Approximate values from a learned model (not simulated directly):

## Cu2ScSbO6 [R3, #146], at T = 300 K
ML-DFT-r2SCAN results
frequency below which heat is carried (50%): 64.3 cm-1

## SnCrO(PO4) [C2/c, #15], at T = 300 K
ML-r2SCAN+U results
frequency below which heat is carried (50%): 67.1 cm-1

## MgTiN2 [Pnma], at 300 K
ML-DFT-r2SCAN results
frequency below which heat is carried (50%): 89.3 cm-1

## CrSmAsO6 [P4_2nm, #102], at T = 300 K
ML-r2SCAN+U results
frequency below which heat is carried (50%): 69.7 cm-1

## Ca3AlP3 [Cmce, #64], at T = 300 K
ML-r2SCAN+rVV10 results
frequency below which heat is carried (50%): 53.2 cm-1

## Cd6SeS5 [C2/m, #12], at T = 300 K
ML-DFT-r2SCAN results
frequency below which heat is carried (50%): 30.1 cm-1

## NiCrO(AsO4) [C2/c, #15], at T = 300 K
ML-r2SCAN+U results
frequency below which heat is carried (50%): 80.3 cm-1

## SrNiGeO4 [Pnma, #62], at T = 300 K
ML-r2SCAN+U results
frequency below which heat is carried (50%): 58.0 cm-1

## Zr2Ge3Te3Se6O4 [P1, #1], at T = 300 K
ML-r2SCAN+U results
frequency below which heat is carried (50%): 32.6 cm-1

## Pb5Se7 [C2/m], at 300 K
ML-r2SCAN+rVV10 results
frequency below which heat is carried (50%): 25.2 cm-1

## K2Sb2TeSe3 [P1], at 300 K
ML-r2SCAN+rVV10 results
frequency below which heat is carried (50%): 22.8 cm-1

## Mg2ScNbO6 [R3, #146], at T = 300 K
ML-DFT-r2SCAN results
frequency below which heat is carried (50%): 84.3 cm-1

## SrYO(VO4) [P-1, #2], at T = 300 K
ML-DFT-r2SCAN results
frequency below which heat is carried (50%): 56.0 cm-1

## Al8CrReB2Sb2O20 [C2/m, #12], at T = 300 K
ML-r2SCAN+U results
frequency below which heat is carried (50%): 73.5 cm-1

## V2S9 [C2/c, #15], at T = 300 K
ML-r2SCAN+rVV10 results
frequency below which heat is carried (50%): 42.0 cm-1

## Na2LaInS4 [I-4, #82], at T = 300 K
ML-DFT-r2SCAN results
frequency below which heat is carried (50%): 35.2 cm-1

## Ga4AlN5 [I-4m2], at 300 K
ML-DFT-r2SCAN results
frequency below which heat is carried (50%): 108 cm-1

## Sr2CaFe3Rh3O12 [Imma], at 300 K
ML-r2SCAN+U results
frequency below which heat is carried (50%): 62.0 cm-1

## CaMnFe4O8 [F-43m, #216], at T = 300 K
ML-r2SCAN+U results
frequency below which heat is carried (50%): 62.8 cm-1

## BiZn3O2(SeO3)2I [Pmmn], at 300 K
ML-r2SCAN+rVV10 results
frequency below which heat is carried (50%): 34.9 cm-1

## Nb2O5 [C2/c, #15], at T = 300 K
ML-DFT-r2SCAN results
frequency below which heat is carried (50%): 73.2 cm-1

## MgIrTaO6 [P4_2nm, #102], at T = 300 K
ML-DFT-r2SCAN results
frequency below which heat is carried (50%): 61.8 cm-1

## CuAs5O8 [F-43m, #216], at T = 300 K
ML-DFT-r2SCAN results
frequency below which heat is carried (50%): 39.9 cm-1

## Cu2PdCl4 [I4/m], at 300 K
ML-DFT-r2SCAN results
frequency below which heat is carried (50%): 29.2 cm-1

## IF4 [Fdd2, #43], at T = 300 K
ML-DFT-r2SCAN results
frequency below which heat is carried (50%): 34.2 cm-1

## Ba5Au2O8 [R3c, #161], at T = 300 K
ML-DFT-r2SCAN results
frequency below which heat is carried (50%): 36.6 cm-1

## Fr3SrMgNi3H6F7 [Pmmn, #59], at T = 300 K
ML-r2SCAN+U results
frequency below which heat is carried (50%): 39.9 cm-1

## Ba3In2Ge4O14 [Ama2, #40], at T = 300 K
ML-DFT-r2SCAN results
frequency below which heat is carried (50%): 39.0 cm-1

## CuNbO4 [C2/c, #15], at T = 300 K
ML-DFT-r2SCAN results
frequency below which heat is carried (50%): 67.8 cm-1

## CsNaMoS4 [P2_1/m, #11], at T = 300 K
ML-DFT-r2SCAN results
frequency below which heat is carried (50%): 27.6 cm-1

## BaTlVF6 [P-31c, #163], at T = 300 K
ML-r2SCAN+U results
frequency below which heat is carried (50%): 37.0 cm-1

## SrYAgTe2Se [Cmcm, #63], at T = 300 K
ML-r2SCAN+rVV10 results
frequency below which heat is carried (50%): 34.1 cm-1